# Predictions of a model fitted to DFT for known or invented materials

1. In5Tm10Si16 in F-43m: ML-DFT-r2SCAN formation energy -0.56 eV per atom
2. K8NaLi3Ag4Te8 in Ibam, no. 72: ML-r²SCAN+rVV10 formation energy -0.98 eV per atom
3. WRh2Ir in I-42m: ML-r²SCAN+rVV10 formation energy -0.29 eV per atom
4. Pd2TaGa in Fm-3m, no. 225: ML-DFT-r2SCAN formation energy -0.37 eV per atom
5. AgMg26Se26I in Cm, no. 8: ML-HSEsol formation energy -1.35 eV per atom
6. Ba3Ga(BO3)3 in Pbca, no. 61: ML-DFT-r2SCAN formation energy -2.89 eV per atom
7. CaLaGa4 in F-43m, no. 216: ML-DFT-r2SCAN formation energy -0.58 eV per atom
8. MgCr2O6 in C2/m, no. 12: ML-r²SCAN+U formation energy -2.02 eV per atom